All results below come from a machine-learned surrogate that estimates what the named method would give; none is a calculation or measurement. Some random noise has been added.

This section concerns a single As atom replacing O and one Sb atom in place of a host O atom on neighbouring sites in BeO (P63mc), whose pair binding energy (energy of the isolated neutral defects minus that of the neutral pair) in ML-HSE06 is 2.20 eV.
[ML-HSE06] The binding energy (neutral pair relative to its separate neutral parts, positive if bound) for a single Hf atom replacing Zn paired with an interstitial H atom at nearest-neighbour distance in ZnTe is 2.1 eV.
With the ML-HSE06 functional, the binding energy (neutral pair relative to its separate neutral parts, positive if bound) for substitutional B on the La site immediately neighbouring the Bi-on-O substitution in La2O3 (P-3m1) works out to 2.4 eV.
What does ML-HSE06 give for the binding energy (energy released when two neutral defects form a neutral pair) of an extra Na atom between lattice sites as a nearest neighbour of a single Se atom replacing O in BeO? -0.2 eV.
In the ML-HSE06 description of Ca on the B sublattice as a nearest neighbour of interstitial Nb in BN (P63/mmc), the binding energy (drop in energy from two distant neutral defects to one neutral pair) is 5.8 eV.
Entry for the Se_As substitutional defect in the first coordination shell of Sb on the Ga sublattice in InGaAs2 (P-4m2) (remark: all defects neutral): ML-HSE06 binding energy = about 0.7 eV.
Next is the 1NN complex of Sb substituting for N with a single Al interstitial in GaN (P63mc), where ML-HSE06 puts the pair binding energy (neutral charge states, negative if unbound) at about 0.79 eV.
For Ni substituting for Si directly beside the V_C defect in SiC (P63mc), ML-HSE06 gives the binding energy (energy released when two neutral defects form a neutral pair) as about 3.88 eV.
Turning to the Ge_W substitutional defect with the B adatom as its nearest neighbour in monolayer WS2, the ML-HSE06 defect binding energy (pair and separate parts all uncharged, positive means bound) amounts to 4.4 eV.
